Estimates for ideal, clean interfaces

## orthorhombic ScGe(010) deposited on cubic Ge(110)
estimated r²SCAN+rVV10 results
remark: this method failed a lab check: work of separation
work of separation (WoS): 1.86 J m-2

## cubic NdTe(100) deposited on orthorhombic LaAsTe(101)
estimated r²SCAN+rVV10 results
remark: this method failed a lab check: work of separation
work of separation (WoS): 0.7 J m-2

## cubic YbIn(100) deposited on cubic Cs2PbCl6(100)
estimated r²SCAN+rVV10 results
remark: this method failed a lab check: work of separation
work of separation (WoS): 2.22 J m-2

## Tl(0001) deposited on La2SiO5(100)
estimated r²SCAN+rVV10 results
remark: this method failed a lab check: a work of adhesion's change between two substrates
interfacial cleavage energy: 0.59 J m-2

## R3m KNO3(11-20) on Pnma Sr2Si(010)
estimated r²SCAN+rVV10 results
work of separation (WoS): 0.91 J m-2

## monoclinic SrBi2O4(100) deposited on tetragonal Bi2O2Te(103)
estimated r²SCAN+rVV10 results
work of separation (WoS): 0.37 J m-2

## I4/mmm VNi3(001) on Fd-3m MgCu2(111)
estimated r²SCAN+rVV10 results
work of separation (WoS): 3.91 J m-2

## Pm-3m PrB6(111) on P63mc PbI2(0001) [4H polytype]
estimated r²SCAN+rVV10 results
remark: this method failed a lab check: work of separation
work of separation (WoS): 0.27 J m-2

## Pnna SnWO4(010) on I41/amd TiO2(101)
estimated r²SCAN+rVV10 results
work of separation (WoS): 0.37 J m-2

## tetragonal MnGa(001) deposited on orthorhombic NiB(111)
estimated r²SCAN+rVV10 results
work of separation (WoS): 3.84 J m-2

## cubic ThRh3(111) deposited on hexagonal NbSi2(0001)
estimated r²SCAN+rVV10 results
work of separation (WoS): 4.18 J m-2

## orthorhombic ZrSi2(010) deposited on tetragonal Hf2Ge(101)
estimated r²SCAN+rVV10 results
work of separation (WoS): 3.51 J m-2

## cubic LaMg3(111) deposited on cubic Li2AgSb(110)
estimated r²SCAN+rVV10 results
remark: this method failed a lab check: work of separation
work of separation (WoS): 1.4 J m-2

## cubic ScPt3(100) deposited on hexagonal Sc5Si3(0001)
estimated r²SCAN+rVV10 results
work of separation (WoS): 4.03 J m-2

## hexagonal ScB2(11-20) deposited on rhombohedral GaGeTe(0001)
estimated r²SCAN+rVV10 results
remark: this method failed a lab check: work of separation
work of separation (WoS): 0.74 J m-2

## rhombohedral Ni3C(11-23) deposited on cubic LaSn3(100)
estimated r²SCAN+rVV10 results
work of separation (WoS): 2.72 J m-2

## hexagonal Nd(0001) deposited on hexagonal K3Bi(0001)
estimated r²SCAN+rVV10 results
remark: this method failed a lab check: work of separation
work of separation (WoS): 0.44 J m-2

## Ni(001) deposited on VSi2(0001)
estimated r²SCAN+rVV10 results
remark: this method has passed no lab check, and failed one on pairs that react
interfacial cleavage energy: 4.92 J m-2

## Fm-3m ScS(100) on Fd-3m Si(100)
estimated r²SCAN+rVV10 results
remark: this method failed a lab check: work of separation
work of separation (WoS): 1.97 J m-2

## tetragonal BaNb4O6(100) deposited on tetragonal WSi2(001)
estimated r²SCAN+rVV10 results
work of separation (WoS): 2.73 J m-2

## Re(0001) deposited on YTaO4(−111)
estimated r²SCAN+rVV10 results
remark: this method failed a lab check: a work of adhesion's change between two substrates
interfacial cleavage energy: 1.5 J m-2

## cubic Pt(111) deposited on cubic ZrB12(111)
estimated r²SCAN+rVV10 results
work of separation (WoS): 4.88 J m-2

## cubic Ca(110) deposited on hexagonal PtSn(10-11)
estimated r²SCAN+rVV10 results
work of separation (WoS): 3.04 J m-2

## hexagonal Ta3AlC2(0001) deposited on tetragonal AgInSe2(103)
estimated r²SCAN+rVV10 results
remark: this method failed a lab check: work of separation
work of separation (WoS): 2.74 J m-2

## tetragonal YB4(001) deposited on cubic NbN(100)
estimated r²SCAN+rVV10 results
work of separation (WoS): 2.3 J m-2

## Pnma SrNbO3(010) on F-43m GaP(100)
estimated r²SCAN+rVV10 results
remark: this method failed a lab check: work of separation
work of separation (WoS): 2.16 J m-2

## Fm-3m Cu(110) on Pm-3m ThRh3(100)
estimated r²SCAN+rVV10 results
work of separation (WoS): 3.75 J m-2

## hexagonal NiSb(10-10) deposited on cubic ScAl3(111)
estimated r²SCAN+rVV10 results
work of separation (WoS): 1.48 J m-2

## Sr(111) deposited on YB2(10−11)
estimated r²SCAN+rVV10 results
remark: this method has passed no lab check, and failed one on pairs that react
interfacial cleavage energy: 1.37 J m-2

## tetragonal V3S(110) deposited on orthorhombic Pd3S(001)
estimated r²SCAN+rVV10 results
work of separation (WoS): 2.92 J m-2

## tetragonal Zr3Si(100) deposited on cubic Ir(100)
estimated r²SCAN+rVV10 results
work of separation (WoS): 5.69 J m-2

## P3221 SiO2(10-10) on Pnma BaI2(101)
estimated r²SCAN+rVV10 results
work of separation (WoS): 0.68 J m-2